# Output of a DFT surrogate (not calculations)

formula & symmetry & method & result \\
\hline
tetragonal Ga$_{2}$SiO & I$\bar{4}$2d, tetragonal & ML-r2SCAN & magnitude of the hydrostatic piezoelectric coefficient d$_{h}$ 0.66 pC/N \\
monoclinic Sc$_{2}$Ga$_{3}$Mo$_{2}$Pt$_{4}$ & C2/m, monoclinic & ML-r2SCAN & cohesive energy including spin-orbit coupling 5.13 eV atom⁻¹ \\
tetragonal Co$_{3}$Cu$_{2}$AgSe$_{12}$ & I$\bar{4}$m2, tetragonal & ML-r2SCAN & interband ε$_{2}$ at 0.75 eV 19.1 \\
cubic YN(100)/rhombohedral SbI$_{3}$(0001) interface & - & ML-r2SCAN+rVV10 with HSE06 band edges & CBM of YN relative to SbI$_{3}$ 0.69 eV \\